Surrogate-model predictions for materials that may not exist.

Within ML-r²SCAN, CaNa3B5O10 [P-1, no. 2] is found to have an effective mass of holes of 12.0 m0.
Within ML-r2SCAN+rVV10, InMgGeC3 [Pmn2_1, no. 31] is found to have a formation energy from the elements of 0.11 eV/atom.
Within ML-r2SCAN+rVV10, a (110)-oriented PdRb3Br5 surface [P4/mbm, no. 127] is found to have a surface energy per unit area of 0.25 J/m2.
Within ML-r2SCAN+rVV10 with HSE06 band edges, Cu3NbS4 (100) with a NaF (100) overlayer is found to have a VBO (film relative to the substrate) of -3.46 eV.
Within an ML model of a learned potential, S-Te-Ge-Ga glass (14 at.% Te, 12 at.% Ge and 12 at.% Ga, balance S) is found to have a density ρ of 3.22 g/cm^3.
A fluorine substitutional on oxygen (FO) in Sr7HfB6O18 [R-3, no. 148] was studied in ML-DD-RSH-CAM (remark: further charges may be stable), where its (+/0) donor level above the valence band equals 6.53 eV.
Within ML-r2SCAN+rVV10 with HSE06 band edges, the ML WSi2N4/Ta (111) interface (remark: this method failed a lab check) is found to have a Schottky barrier height for electrons of 0.15 eV.
Within ML-r²SCAN, silicon lanthanum scandium titanium oxide glass (Si0.41La0.34Sc0.18Ti0.07O1.74) (remark: a learned potential made the glass) is found to have a predicted E_gap (incl. tail states) of 3.79 eV.
Sr16Ge3As2Te7 [P1, no. 1] was studied in ML-r2SCAN+rVV10, where its effective mass of holes equals 1.93 m0.
Within ML-r2SCAN with HSE06 band edges, CoAl on ZnO (0001) (remark: this method failed a lab check) is found to have a Schottky barrier height for electrons of -0.84 eV.
Within ML-HSE06 with spin–orbit coupling, the interface of In0.5625Ga0.4375As0.5625P0.4375 with In0.375Ga0.625As0.375P0.625 on GaAs(110) (remark: this method failed a lab check) is found to have a VBO (first layer relative to the second layer) of 0.20 eV.
Within ML-r²SCAN, paired Si-on-Ti and Ti-on-Si antisites in titanium disilicide (TiSi2) [Fddd, no. 70] (charge: 0) is found to have a ΔE for site exchange of a nearby atom pair of 4.04 eV.
Within ML-r²SCAN, Sn at infinite dilution in lanthanum (La) [P6_3/mmc, no. 194] is found to have a solution energy relative to the elemental solute of -1.78 eV.
Within ML-r²SCAN, hafnium titanium niobium oxide glass (Hf0.48Ti0.46Nb0.06O2.03) (remark: a learned potential made the glass) is found to have a static relative permittivity of 23.6.
ZrSi2 (010) grown on Fe2B (101) was studied in ML-r2SCAN+rVV10 (remark: this method failed a lab check), where its work of separation W_sep equals 3.83 J/m2.
Ag4SbSe5 [P31m] was studied in ML-r²SCAN, where its modulus of rigidity (G) equals 9.4 GPa.
Within ML-r2SCAN, quasi-harmonic to first order, MgMn2As2 [P-3m1] is found to have a r2SCAN-calculated average linear thermal expansivity at T = 300 K of 15.0 ppm/K.
Within ML-DD-RSH-CAM, a chlorine substitutional on oxygen (ClO) in Li3NaSiO4 [I4_1/a, no. 88] (remark: further charges may be stable) is found to have a (0/−) acceptor level above the valence band of 7.80 eV.
Within ML-r2SCAN+rVV10, a (112)-oriented CaSi4 surface [I4/mmm, no. 139] is found to have a work function φ of 4.03 eV.
O vacancy in CaPO2Cl [Cmcm] was studied in ML-DD-RSH-CAM (remark: further charges may be stable), where its (0/−) acceptor level above the valence band equals 5.63 eV.
The arsenic vacancy (VAs) in AlAgSi2As4 [I-4, no. 82] was studied in ML-DD-RSH-CAM (remark: further charges may be stable), where its (+/0) donor level above the valence band equals 0.31 eV.
amorphous Te58Ti23Al9La10 oxide was studied in ML-r2SCAN+rVV10 (remark: a learned potential made the glass), where its density ρ equals 5.10 g/cm^3.
Within ML-r²SCAN, Ca2PtAs2 [C2/m] is found to have a bare plasma frequency ωpl of 2.62 eV.
Hg2Zn3MgSe6 [C2/c, no. 15] was studied in ML-r2SCAN+rVV10 (remark: without LO-TO splitting), where its highest Γ-point phonon frequency equals 297 cm^-1.